Source of all values: a machine-learned model estimating the named method's output, not calculations or measurements. Some random noise has been added.

The ML-HSE06 number for the binding energy of the nearest-neighbour pair of one Mn atom in an interstitial position and substitutional Zn in Ge (Fd-3m) (remark: all defects neutral) is 1.6 eV.
The ML-r2SCAN+rVV10 prediction for the relaxed film-substrate work of separation of an overlayer of Cu(001) on zircon-type HfSiO4(101) with Cl at a coverage of 3/4 ML at the buried interface (remark: this method failed a lab check: a work of adhesion's change between two substrates) is 0.6 J/m2.
The ML-HSE06 defect-pair binding energy for the nearest-neighbour pair of one Hf atom in place of a host Ge atom and a single Na interstitial in germanium (remark: all defects neutral) is about 0.1 eV.
Q: What is the ML-r2SCAN best-site segregation energy for a substitutional Bi atom at the interface of Ca5Ge3 (relaxed from COD 1525750) on Si(001) (remark: an idealized interface)? A: -1.7 eV.
The predicted defect-pair binding energy for one Nb atom in an interstitial position immediately neighbouring an extra B atom between lattice sites in tetragonal SrTiO3 (remark: all defects neutral), using ML-HSE06, is about -0.14 eV.
System: the Tl(0001)/ZrC(001) (rock salt structure) stack with a sheet density of 1.3e15 N atoms per cm² between the layers (remark: not checked against measurements); functional: ML-r2SCAN; interfacial work of separation: 0.7 J/m².
Going by ML-HSE06, the neutral-state binding energy for the nearest-neighbour configuration of the Co-on-Al substitution and a single B interstitial in zinc-blende AlAs should be 2.6 eV.
For WB(112) (α-MoB structure) coated with Ag(111), with 8.7 B atoms per square nanometre at the boundary (remark: this method has passed no lab check, and failed one on pairs that react), we find the ML-r2SCAN+rVV10 relaxed work of separation to be 2.2 J/m2.
